# Properties predicted by machine learning for possibly hypothetical materials (not first-principles results)

Q: What does ML-r2SCAN+rVV10 give for the point defect V_Ho× in Cs₇Y₆HoU₃CdTe₂₁ (P1̄, #2) (Ho-rich growth conditions)?
A: The E_form is 5.41 eV.

Q: What does ML-DFT-r2SCAN give for the point defect V_O× in Sr₂WO₄S (C2/c, #15) (O-rich growth conditions)?
A: The E_form is 5.45 eV.

Task: estimate the ML-DFT-r2SCAN result for the point defect V_O× in ZnGaAlO₄ (R3m, #160) (O-rich growth conditions).
Answer: E_form 5.14 eV

Q: What does ML-DFT-r2SCAN give for the point defect V_Si× in PbAlSi (Pnma, #62) (Si-rich growth conditions)?
A: The E_form is 0.76 eV.

Task: estimate the ML-DFT-r2SCAN result for the point defect V_Ru× in RuRh₅B₄ (C2/m, #12) (Ru-rich growth conditions).
Answer: E_form 1.96 eV

Q: What does ML-DFT-r2SCAN give for the point defect V_Pt× in MnPtCuZn (F4̄3m, #216) (Pt-rich growth conditions)?
A: The E_form is 1.97 eV.

Task: estimate the ML-r2SCAN+rVV10 result for the point defect V_H× in Ac₄Ce₄Ta₃H₄ (P3̄m1, #164) (H-rich growth conditions).
Answer: E_form 1.36 eV

Task: estimate the ML-r2SCAN+U result for the point defect V_La× in La₂GdHfO₅N (Cmc2₁, #36) (La-rich growth conditions).
Answer: E_form 9.50 eV

Q: What does ML-DFT-r2SCAN give for the point defect V_Ni× in Mg₂Ni₂Sn (P4/mbm, #127) (Ni-rich growth conditions)?
A: The E_form is 0.25 eV.

Q: What does ML-DFT-r2SCAN give for the point defect V_Sr× in SrTeO₃ (Pnma, #62) (Sr-rich growth conditions)?
A: The E_form is 9.62 eV.

Task: estimate the ML-DFT-PBEsol result for the point defect V_O× in Ni₄Ta₂O₉ (Pbcn, #60) (O-rich growth conditions).
Answer: E_form 4.66 eV

Task: estimate the ML-DFT-r2SCAN result for the point defect V_Al× in ZrAl₄C₄ (P6₃mc, #186) (Al-rich growth conditions).
Answer: E_form 3.72 eV

Q: What does ML-r2SCAN+rVV10 give for the point defect V_S× in AgSbS₂ (P4/mmm, #123) (S-rich growth conditions)?
A: The E_form is 0.89 eV.

Task: estimate the ML-DFT-r2SCAN result for the point defect V_Ba× in BaZn₂Sb₂ (P3̄m1, #164) (Ba-rich growth conditions).
Answer: E_form 3.32 eV

Task: estimate the ML-r2SCAN+U result for the point defect V_Na× in Na₂FeRhO₄ (P2/m, #10) (Na-rich growth conditions).
Answer: E_form 2.65 eV

Task: estimate the ML-DFT-r2SCAN result for the point defect Va_V× in VCoAl (Pnma, #62) (V-rich growth conditions).
Answer: E_form 2.44 eV

Task: estimate the ML-DFT-r2SCAN result for the point defect V_Pd× in Ta₂MnPdSb₂ (R3m, #160) (Pd-rich growth conditions).
Answer: E_form 2.00 eV

Task: estimate the ML-DFT-r2SCAN result for the point defect V_O× in Cu₂SnO₄ (Cmce, #64) (O-rich growth conditions).
Answer: E_form 2.87 eV

Q: What does ML-DFT-r2SCAN give for the point defect V_N× in MgBeSi₂MoN₆ (R3, #146) (N-rich growth conditions)?
A: The E_form is 2.96 eV.

Q: What does ML-DFT-r2SCAN give for the point defect V_N× in Ce₂Zr₅N₉ (C2/m, #12) (N-rich growth conditions)?
A: The E_form is 2.16 eV.

Task: estimate the ML-DFT-r2SCAN result for the point defect V_N× in SrTa₇Ti₂Ge₃N₁₉ (Cm, #8) (N-rich growth conditions).
Answer: E_form 0.81 eV

Q: What does ML-DFT-r2SCAN give for the point defect V_Mn× in Li₂MnAl (Fm3̄m, #225) (Mn-rich growth conditions)?
A: The E_form is 0.70 eV.

Task: estimate the ML-r2SCAN+rVV10 result for a neutral Sr vacancy in SrSb (P-62m) (Sr-rich).
Answer: E_form 3.95 eV

Task: estimate the ML-DFT-r2SCAN result for the point defect V_Mn× in CaMnAs₂ (Fmm2, #42) (Mn-rich growth conditions).
Answer: E_form 1.42 eV